Estimates for ideal, clean interfaces

| formula | method | interfacial work of separation [J/m2] |
|---|---|---|
| tetragonal AgGaSe2(110)/cubic Na2Se(111) interface | ML-estimated r2SCAN+rVV10 | 0.28 |
| I41/amd Sn(100) on Pm-3m PrHg(110) | ML-estimated r2SCAN+rVV10 | 1.62 |
| tetragonal Sr2Nb5O9(001)/fcc Pd(100) interface | ML-estimated r2SCAN+rVV10 | 2.05 |
| rhombohedral Zr3O(0001)/CsCl-type SmRh(111) interface | ML-estimated r2SCAN+rVV10 | 3.62 |